Estimated by a model fitted to DFT

wurtzite BeO, Cr at an interstitial site and Zn on the Be sublattice side by side by estimated HSE06 -> complex binding energy for total charge -1 1.32 eV
bixbyite In2O3, Li_In-Li_In pair by estimated HSE06 -> fixed-charge binding energy for Li_In(0) + Li_In(+1) → Li_In–Li_In(+1) 1.61 eV